Surrogate-model predictions

ML-estimated r²SCAN+rVV10 predicts that I-4 Ni3P(100) on P63/mmc V2AlC(10-10) has a work of separation of 2.6 J/m².
ML-estimated r²SCAN+rVV10 predicts that Al3Sc(111) on lead fluoride (111) (remark: this method failed a lab check: a work of adhesion's change between two substrates) has a work of separation of 1 J/m².
ML-estimated r²SCAN+rVV10 gives nickel(100) on SiGe(110) (remark: this method failed a lab check: work of separation) a work of separation of 3.8 J/m².
ML-estimated r²SCAN+rVV10 predicts that hafnium disulfide (0001) on YCuO2(11-20) has a work of separation of 0.6 J/m².
ML-estimated r²SCAN+rVV10 predicts that Pt2Ge(10-11) on zirconium(10-10) has a work of separation of 4.7 J/m².
ML-estimated r²SCAN+rVV10 gives Pbcn Mo2C(010) on Pmmn RuB2(100) a work of separation of 4.5 J/m².
ML-estimated r²SCAN+rVV10 predicts that yttrium(0001) on yttrium tantalate (−111) (remark: this method failed a lab check: a work of adhesion's change between two substrates) has a work of separation of 1.9 J/m².
ML-estimated r²SCAN+rVV10 gives bcc tungsten(100) on Zr3GeO8(001) (remark: this method failed a lab check: work of separation) a work of separation of 3.1 J/m².
ML-estimated r²SCAN+rVV10 gives Fm-3m Rh(110) on C2/m NbAs2(20-1) a work of separation of 3.8 J/m².
ML-estimated r²SCAN+rVV10 predicts that P-62m Yb3Si5(10-11) on P42/mnm Ti2N(110) has a work of separation of 3.6 J/m².
ML-estimated r²SCAN+rVV10 gives Fm-3m TiC(100) on P63mc AlN(10-10) (remark: this method failed a lab check: work of separation) a work of separation of 1.6 J/m².
ML-estimated r²SCAN+rVV10 gives cobalt(0001) on nickel monosilicide (011) (remark: this method has passed no lab check, and failed one on pairs that react) a work of separation of 3.5 J/m².
ML-estimated r²SCAN+rVV10 predicts that tungsten carbide (11-20) on actinium oxychloride (001) (remark: this method failed a lab check: work of separation) has a work of separation of 0.7 J/m².
ML-estimated r²SCAN+rVV10 gives silver chloride (100) on Ca4As2O(001) a work of separation of 1.2 J/m².
ML-estimated r²SCAN+rVV10 gives PrHg(111) on niobium(100) a work of separation of 2.5 J/m².
ML-estimated r²SCAN+rVV10 gives sodium(111) on platinum(100) a work of separation of 2.5 J/m².
ML-estimated r²SCAN+rVV10 gives I4/mmm TiAl3(001) on P63/mmc Ta2AlC(0001) a work of separation of 4.9 J/m².
ML-estimated r²SCAN+rVV10 predicts that P21/m HfSe3(001) on R-3m RbLuSe2(0001) has a work of separation of 0.3 J/m².
ML-estimated r²SCAN+rVV10 predicts that Ru7B3(11-20) on Co2AlSi2(11-20) has a work of separation of 4.5 J/m².
ML-estimated r²SCAN+rVV10 predicts that magnesium germanium nitride (010) on tungsten diselenide (0001) has a work of separation of 0.4 J/m².
ML-estimated r²SCAN+rVV10 predicts that zirconium dihydride (112) on zirconium(10-10) has a work of separation of 3.5 J/m².
ML-estimated r²SCAN+rVV10 predicts that titanium nitride (001) on calcium fluoride (111) (remark: this method failed a lab check: a work of adhesion's change between two substrates) has a work of separation of 0.6 J/m².
ML-estimated r²SCAN+rVV10 gives iron platinum (101) on KErS2(0001) (remark: this method failed a lab check: work of separation) a work of separation of 0.4 J/m².
ML-estimated r²SCAN+rVV10 gives Pd(111) on MoO3(100) (molybdite structure) (remark: this method failed a lab check: a work of adhesion's change between two substrates) a work of separation of 0.9 J/m².